Predictions of a model fitted to DFT for known or invented materials.

Crystal & Space group & Case & Functional & Remark & Result \\
\hline
InScS3 & P21, no. 4 & - & ML-r2SCAN+rVV10 & - & static dielectric constant ε0 13.1 \\
LiSeH & R3m, no. 160 & - & ML-r²SCAN & - & electron band mass 0.39 m0 \\
Fm-3m PbTe (100)/R-3c Al2O3 (01-12) interface & - & - & ML-r2SCAN+rVV10 & this method failed a lab check & work of separation 0.54 J m⁻² \\
Ga2S3 & Imm2, no. 44 & Br_S center & ML-HSE06 & further charges may be stable & (1+/0) defect level above the top of the valence band 1.97 eV \\
Cu4SbTe2SeF3 & P4/mmm, no. 123 & - & ML-HSE06 & - & estimated Eg 0.00 eV \\
Hf & P63/mmc, no. 194 & dilute limit of P doping & ML-r²SCAN & - & enthalpy of dissolution of the solute from its elemental form -0.81 eV \\
R-3m B6O(0001) on I41/amd ScPO4(110) & - & - & ML-r2SCAN+rVV10 with HSE06 band edges & - & hole barrier from the film into the substrate 2.30 eV \\
Sn/AlGaAs (Al content 31.25%) heterostructure, pseudomorphic on Si0.25Ge0.75(001) & - & - & ML-HSE06 + spin-orbit coupling & this method failed a lab check & electron barrier from the first layer into the second layer 0.19 eV \\